Fe2 S5 Sb1 Sc1 (P-1) was studied in ML-r2SCAN+rVV10, where its hole effective mass m_p* equals 6.1 mₑ.
Within ML-r2SCAN meta-GGA, C5H5NO3S (P21/c) is found to have a hole effective mass m_p* of 6.9 mₑ.